A fitted model's guesses for known or invented materials:

ML-r²SCAN+rVV10 gives Pnnm RuSb2(110) on P3121 Te(10-10) (remark: this method failed a lab check) a work of separation of 0.79 J/m².

ML-r²SCAN+rVV10 gives I41md NbAs(103) on Fd-3m Ge(100) (remark: this method failed a lab check) a work of separation of 1.51 J/m².

ML-HSE06 + SOC gives the interface of In0.75Ga0.25As0.5P0.5 with In0.4375Al0.1875Ga0.375As0.875P0.125 grown on In0.375Al0.625As(001) (remark: this method failed a lab check) an electron barrier from the first layer into the second of 0.16 eV.

ML-r²SCAN+rVV10 gives Al0.52Si0.48O0.696N0.696 glass (remark: a learned potential made the glass) a Young's modulus of 185 GPa.

ML-r2SCAN gives cubic SrIn2Pd2Pt2Au [F-43m] an estimated band gap of 0.00 eV.

ML-r²SCAN+D4 predicts that Mg4PI5 [P21/m] has an energy of formation of -1.08 eV/atom.

ML-r2SCAN gives the neutral point defect V_Cu in cubic PdCu2S4 [Fd-3m] (Cu-rich) a defect formation energy of 1.50 eV.

ML-r2SCAN predicts that a (100)-oriented AuCu3-type YbIn3 surface has a surface energy of 0.86 J/m2.

an ML model of a learned potential predicts that (Y2O3)0.449(SrO)0.29(SiO2)0.261 glass has a density of 4.55 g/cm³.

ML-r²SCAN+D3 gives Ge28Si11Sb12Se49 glass (remark: a learned potential made the glass) a formation energy of -0.15 eV/atom.

ML-r²SCAN+rVV10 gives trigonal La2TiCu7Si4P [P-3m1] a shear modulus of 64 GPa.

ML-r2SCAN gives a (210)-oriented cubic MgZrIr2 surface [Fm-3m] a surface energy of 2.45 J/m2.

ML-HSE06 predicts that interstitial H in Ba3Na3SbP2 [P-1] (remark: further charges may be stable) has a transition level above valence band (+1/0) of 0.84 eV.

ML-r2SCAN gives (HfO2)0.777(TiO2)0.16(Ta2O5)0.064 glass (remark: a learned potential made the glass) a static dielectric constant of 20.3.

ML-HSE06 + SOC predicts that Al0.1875Ga0.8125N/In0.375Ga0.625N on GaN(0001) (remark: this method failed a lab check) has a hole barrier from the first layer into the second of -0.54 eV.

ML-r²SCAN+rVV10 predicts that a (001)-oriented tetragonal Sr3Ti2O6 surface [I4/mmm] has a work function of 1.89 eV.

ML-r²SCAN+rVV10 gives Cmcm InI(111) on P-3m1 La2O3(0001), fit 3 (remark: this method failed a lab check) a work of separation of 0.53 J/m².

ML-r²SCAN+rVV10 gives amorphous Se57Al43 oxynitride with 58% N (remark: a learned potential made the glass) a formation energy of -1.15 eV/atom.

ML-r²SCAN+rVV10 gives orthorhombic ScGaBi [Pnma] an energy of formation of -0.47 eV/atom.

ML-r2SCAN predicts that (ZrO2)0.71(ZnO)0.29 glass (remark: a learned potential made the glass) has a static dielectric constant of 22.0.

ML-r2SCAN predicts that Sn at infinite dilution in hexagonal Ti [P6_3/mmc] has a heat of solution from its element of -1.10 eV.

ML-r²SCAN+rVV10 gives Be7Au3N2 [R-3m] an estimated band gap of 0.00 eV.

ML-r²SCAN+rVV10 predicts that monoclinic Rb2VSeS2 [C2/m] has an energy of formation of -1.34 eV/atom.

ML-r²SCAN+rVV10 predicts that triclinic C4H6O2S2 [P-1] has a shear modulus of 6.6 GPa.

ML-r²SCAN+rVV10 predicts that KEuIrH6 [F-43m] has a mean electron mass of 0.70 m_e.

ML-r2SCAN gives a (010)-oriented monoclinic NiBi3 surface [P2_1/c] an adsorption energy of Cl by r2SCAN of -0.52 eV.

ML-HSE06 predicts that the (010) surface of Sn2MoO5 [P21/c] (from the bulk band edges) has an ionization energy of 6.39 eV.

ML-r2SCAN predicts that the (010) surface of Fe5Ni [Cmmm] has a work function of 4.65 eV.

ML-r²SCAN+rVV10 predicts that La2PCuSe5 [Cmc21] has a shear modulus of 26.6 GPa.

ML-r2SCAN gives Hf3BN2 [Cmcm] a phonon-limited resistivity at 300 K of 28.2 μΩ cm.

ML-r2SCAN gives NaSr2Pd [C2/m] an energy of formation of -0.31 eV/atom.

ML-r2SCAN predicts that Na3Ca2PaO6 [I-4m2] has a mean electron mass of 21.5 m_e.